According to ML-PBEsol + spin-orbit coupling, Sc2SiSe in R-3m has a room-temperature resistivity of 21.3 uOhm cm. At the ML-GGA-PBEsol level, Ni2MnSi2 in Immm shows a room-temperature resistivity of 31.4 uOhm cm.